Estimates, from a fitted model

Columns: ML-estimated volume per atom [Å³]; ML-estimated Debye temperature [K]; ML-estimated formation enthalpy [eV/atom]; ML-estimated Young's modulus [GPa]; ML-estimated coefficient of thermal conductivity [W/(m K)]
Bi₃Si₃O₁₀F: 13.69, 367, -2.32, 110, 1.4
Pd₆H₄Br₂MoO₂: 13.66, 211, -0.53, 64, 8
Ta₄Te₁₂Ir: 27.4, 153, -0.37, 52, 1.4
Sr₂N₀.₉₅Al₀.₀₅: 30.3, 198, -0.66, 30, 15
BiIn₃O₆: 13.35, 364, -1.70, 150, 2.7
YPO: 16.34, 430, -2.60, 150, 4.7
GdTlNi: 20.8, 202, -0.42, 80, 10
TiSn₃O₈: 11.48, 587, -2.27, 270, 18
CsGdGeSe₄: 31.0, 159, -1.32, 30, 0.79
NbBaO₃F: 15.07, 329, -3.36, 100, 1.5
Eu₃Ta₂B₁₂PdRh₄: 12.04, 407, -0.65, 240, 7.9
C₇H₈CuI₀.₈Br₀.₂N₂O: 11.63, 233, -0.09, 16, 1.8
Ag0.99Cu0.01ScSe2: 22.1, 217, -1.24, 63, 1.0
CoH₈C₂BrN₄O₂: 10.62, 300, -0.48, 25, 1.5
PrRu₂As₂ (I4/mmm): 18.04, 293, -0.81, 150, 10
Pb4BIr6: 17.63, 195, 0.03, 140, 9
K₃LaO₁₈: 16.39, 240, -0.74, 24, 1.0
Sb₃Si₂Sn: 26.9, 221, 0.00, 60, 11
SrGd₂Cu₂O₆: 12.77, 395, -2.62, 180, 3.5
TiNb₈Cu₄: 15.99, 331, -0.02, 170, 17
SrTiH₆O₆: 9.39, 428, -1.85, 65, 1.1
K₃DySi₃Li₂O₁₀: 13.80, 454, -2.97, 90, 1.5
H₇C₇N₃SeO: 10.77, 266, -0.01, 16, 2.5
Cr₂VS₄: 16.15, 385, -1.02, 120, 3.0
Tb₆NiSb₂: 26.6, 213, -0.78, 80, 3.3
Be3P4H8N2O12F4 (P21/c): 10.12, 443, -2.06, 52, 1.8
Rb₇Ag₅O₂: 34.3, 132, -0.45, 18, 0.9
SrMn4BiO7: 12.80, 374, -2.06, 120, 1.7
Co₃Pb₃Au₇ (P6₃/m): 17.88, 138, 0.07, 65, 12
LaCoPSe (P4/nmm): 20.4, 313, -1.37, 110, 5.6
ReSC₂O₁₃Cl: 15.84, 224, -0.98, 22, 2.3
Ce₃MnSb₅: 27.1, 200, -1.00, 76, 2.1